# Properties predicted by machine learning for real and hypothetical materials (not simulated directly)

According to ML-r²SCAN+rVV10, melt-quenched amorphous germanium-antimony-tellurium-selenium (56 at.% Ge, 4 at.% Sb, 15 at.% Te and 25 at.% Se) (remark: a learned potential made the glass) has a density (d) of 5.15 g cm⁻³.
According to ML-DFT (r2SCAN), amorphous Al71W24Ta5 (remark: a learned potential made the glass) has a density (d) of 7.70 g cm⁻³.
At the ML-r²SCAN+rVV10 level, melt-quenched amorphous arsenic-tellurium-selenium (58 at.% As, 37 at.% Te and 5 at.% Se) (remark: a learned potential made the glass) shows a density (d) of 5.19 g cm⁻³.
According to ML-r²SCAN+rVV10, melt-quenched amorphous Nb-Ta-Y-O (cation ratio Nb:Ta:Y = 35:34:31) (remark: a learned potential made the glass) has a density (d) of 6.01 g cm⁻³.
At the ML-r²SCAN+rVV10 level, melt-quenched amorphous Zn-Ga-Si-Sn-O (cation ratio Zn:Ga:Si:Sn = 67:15:11:7) (remark: a learned potential made the glass) shows a density (d) of 5.19 g cm⁻³.
According to ML-DFT (r2SCAN), amorphous tungsten-titanium-zirconium (72 at.% W, 18 at.% Ti and 10 at.% Zr) (remark: a learned potential made the glass) has a density (d) of 14.71 g cm⁻³.
At the ML-r²SCAN+rVV10 level, amorphous Hf69Lu31 oxide (remark: a learned potential made the glass) shows a density (d) of 9.41 g cm⁻³.
At the ML-r²SCAN+rVV10 level, melt-quenched amorphous Al-Hf-Si-O (cation ratio Al:Hf:Si = 63:19:18) (remark: a learned potential made the glass) shows a density (d) of 4.45 g cm⁻³.
At the ML-r²SCAN+rVV10 level, melt-quenched amorphous Si25K18.9O49.4N6.7 (remark: a learned potential made the glass) shows a density (d) of 2.47 g cm⁻³.
At the ML-r²SCAN+rVV10 level, amorphous Ge74Ga26 oxide (remark: a learned potential made the glass) shows a density (d) of 4.00 g cm⁻³.
According to ML-r²SCAN+rVV10, melt-quenched amorphous (Si0.74Ge0.26)O2 (remark: a learned potential made the glass) has a density (d) of 2.60 g cm⁻³.
According to ML-r²SCAN+rVV10, melt-quenched amorphous Zr-Bi-Pb-O (cation ratio Zr:Bi:Pb = 62:22:16) (remark: a learned potential made the glass) has a density (d) of 6.60 g cm⁻³.
According to ML-r²SCAN+rVV10, melt-quenched amorphous germanium-silicon-selenium (26 at.% Ge, 8 at.% Si and 66 at.% Se) (remark: a learned potential made the glass) has a density (d) of 3.94 g cm⁻³.
At the ML-r²SCAN+rVV10 level, amorphous La41Zr36Al23 oxynitride with 52% N (remark: a learned potential made the glass) shows a density (d) of 5.43 g cm⁻³.
According to ML-r²SCAN+rVV10, amorphous Ti65Al19B16 oxide (remark: a learned potential made the glass) has a density (d) of 3.51 g cm⁻³.
According to ML-r²SCAN+rVV10, melt-quenched amorphous ITZO (In:Sn:Zn = 71:25:4) (remark: a learned potential made the glass) has a density (d) of 6.79 g cm⁻³.
At the ML-r²SCAN+rVV10 level, melt-quenched amorphous In-Sn-Ga-Al-O (cation ratio In:Sn:Ga:Al = 45:26:18:11) (remark: a learned potential made the glass) shows a density (d) of 6.22 g cm⁻³.
At the ML-r²SCAN+rVV10 level, melt-quenched amorphous Ga/Ti-doped SnO2 (14 cation % Ga and 8 cation % Ti) (remark: a learned potential made the glass) shows a density (d) of 6.26 g cm⁻³.
At the ML-r²SCAN+rVV10 level, amorphous Ta68Zr22Hf7La3 oxide (remark: a learned potential made the glass) shows a density (d) of 7.33 g cm⁻³.
At the ML-r²SCAN+rVV10 level, melt-quenched amorphous Ca-La-Hf-O (cation ratio Ca:La:Hf = 44:31:25) (remark: a learned potential made the glass) shows a density (d) of 5.76 g cm⁻³.
According to ML-DFT (r2SCAN), amorphous Fe55Co35B10 (remark: a learned potential made the glass) has a density (d) of 7.91 g cm⁻³.
According to ML-r²SCAN+rVV10, amorphous Al68Zr29P3 oxide (remark: a learned potential made the glass) has a density (d) of 3.93 g cm⁻³.
According to ML-r²SCAN+rVV10, melt-quenched amorphous (Si0.67Ge0.33)O2 (remark: a learned potential made the glass) has a density (d) of 2.70 g cm⁻³.
At the ML-DFT (r2SCAN) level, melt-quenched amorphous tungsten-phosphorus-carbon (57 at.% W, 27 at.% P and 16 at.% C) (remark: a learned potential made the glass) shows a density (d) of 13.48 g cm⁻³.